Properties predicted by machine learning for real and hypothetical materials (not calculations).

Mn3Sb4AsIO10 in Cmmm / ML-DFT (r2SCAN) / shear modulus G: 21 GPa
Li2UO4 in #62 / ML-DFT (PBEsol) / shear modulus G: 40 GPa
CdCa2Se3 in #9 / ML-DFT (r2SCAN) / shear modulus G: 8 GPa
Sm4Mg3Sn10Pt3 in #2 / ML-r2SCAN+rVV10 / shear modulus G: 31 GPa
BAlRh4SnGe in P4/mmm / ML-DFT (r2SCAN) / shear modulus G: 60 GPa
Cs4CdI6 in #4 / ML-r2SCAN+rVV10 / shear modulus G: 4.3 GPa
K3La3Hf2Pd4 in I41md / ML-DFT (r2SCAN) / shear modulus G: 9 GPa
RbAlTe2 in #15 / ML-r2SCAN+rVV10 / shear modulus G: 8 GPa
Mn2Ni9Ga in P4/mmm / ML-DFT (r2SCAN) / shear modulus G: 96 GPa
Cu2GaSi2 in #127 / ML-DFT (r2SCAN) / shear modulus G: 35 GPa
Sr2P2O7 in #164 / ML-r2SCAN+rVV10 / shear modulus G: 30 GPa
NaV(TeO4)F2 in #14 / ML-r2SCAN+U / shear modulus G: 23 GPa